Crystal & Symmetry & System & Method & Remark & Result \\
\hline
Bi$_2$Te$_3$ (0001) with a Cu$_2$ZnSiS$_4$ (010) overlayer & - & - & ML-r2SCAN+rVV10 & this method failed a lab check & work of separation 0.3 J m⁻² \\
Mn7V5O16 & P-1 & at 300 K & ML-r2SCAN+U & - & isotopically pure lattice thermal conductivity 7 W/mK \\
triclinic Ga$_4$Si$_3$Bi$_4$Sb$_2$Te$_{11}$ & P$\bar{1}$, no. 2 & - & ML-HSE06 & - & estimated VBM–CBM gap 0.8 eV \\
Ge$_{0.875}$Sn$_{0.125}$/ZnSe heterojunction, pseudomorphic on Si$_{0.5}$Ge$_{0.5}$(001) & - & - & ML-HSE06+SOC & this method failed a lab check & barrier height for holes going from Ge$_{0.875}$Sn$_{0.125}$ to ZnSe 1.8 eV \\
FePt (100) with a NiAl (110) overlayer & - & - & ML-r2SCAN+rVV10 & this method failed a lab check & work of separation 3.9 J m⁻² \\
cubic MgHf$_3$Sn$_4$ & Pm$\bar{3}$m, no. 221 & - & ML-r2SCAN+rVV10 & - & bulk modulus 93 GPa \\
amorphous Zn70Si14Mg11In5 oxide & - & - & ML-r2SCAN+rVV10 & a learned potential made the glass & ΔE$_f$ -2.0 eV per atom \\
amorphous Al$_{0.5}$Si$_{0.28}$Zr$_{0.22}$O$_{1.07}$N$_{0.46}$ & - & - & ML-r2SCAN+rVV10 & a learned potential made the glass & ΔE$_f$ -2.6 eV per atom \\
NaTaTl2Cu2S5 & I-4 & - & ML-r2SCAN+rVV10 & - & direction-averaged coefficient of linear thermal expansion (CLTE) at room temperature 20 10⁻⁶/K \\
trigonal Y$_3$Ga$_5$TiO$_{14}$ & P321, no. 150 & - & ML-r²SCAN & - & average electron effective mass 3 m₀ \\
TiN (100) with a CdCN$_2$ (01$\bar{1}$2) overlayer & - & - & ML-r2SCAN+rVV10 & this method failed a lab check & work of separation 1.1 J m⁻² \\
orthorhombic Mg$_2$CdSeS$_2$ & Cmc2$_1$, no. 36 & Al substitutional on Mg & an ML model of the study of a defect (r2SCAN+rVV10, against HSE06's band edges, with one trapped carrier's self-interaction removed) & further charges may be stable & defect formation energy for a midgap Fermi level, minimized over the allowed atomic chemical potentials -0.5 eV \\
crystalline Re on a-HfO$_2$, with 7 O/nm² at the interface & - & - & ML-r²SCAN & a learned potential made the glass & ideal work of separation with unrelaxed surfaces 1.8 J m⁻² \\
orthorhombic Ra$_{16}$Os$_7$RuO$_{32}$ & Pmm2, no. 25 & neutral vacancy on the O sublattice, O-rich limit & ML-r²SCAN & - & formation enthalpy 3.5 eV \\
Ba2AuGaP & P21/m & Au and Ba on each other's sites, charge: 0 & ML-r²SCAN & - & energy cost of swapping two nearby atoms 3.0 eV \\
RuO$_2$ on top of Si (100) & - & - & ML-r²SCAN & - & interface energy E$_{int}$ -4.6 J m⁻² \\
amorphous Ga$_{0.86}$La$_{0.14}$O$_{1.11}$N$_{0.26}$ & - & - & ML-r²SCAN & a learned potential made the glass & formation energy E$_f$ -2.1 eV per atom \\
Cu2ZnGeS4(001)/Mg3NF3(100) interface & - & - & ML-r2SCAN+rVV10 & this method failed a lab check & work of separation 0.9 J m⁻² \\
SrZrO$_3$/PbTiO$_3$ heterojunction, pseudomorphic on SrTiO$_3$(001) & - & - & an ML model of a dielectric-dependent hybrid+SOC & this method failed a lab check & barrier height for electrons going from SrZrO$_3$ to PbTiO$_3$ -2.0 eV \\
Pt (001) on a Ti-terminated Ti$_2$AlN (0001) substrate & - & - & ML-r2SCAN+rVV10 & this method failed a lab check & work of separation 6.5 J m⁻² \\
Ba$_2$Bi$_2$O$_5$ (10$\bar{1}$) with a TiSi$_2$ (010) (Cmcm) overlayer & - & - & ML-r2SCAN+rVV10 & this method failed a lab check & work of separation 1.5 J m⁻² \\
TaIr on c-BN(001) & - & - & ML-r²SCAN & - & interface energy E$_{int}$ 4.0 J m⁻² \\
ZrB$_{12}$ on top of β-Ga$_2$O$_3$ (001) & - & - & ML-r2SCAN with HSE06 band edges & this method failed a lab check & n-type Schottky barrier height 0.1 eV \\
amorphous Ta$_5$Si$_{81}$B$_{14}$ (at.%, mass density 2.479 g cm⁻³) & - & - & ML-r2SCAN+rVV10 & a learned potential made the glass & ΔE$_f$ 0.3 eV per atom \\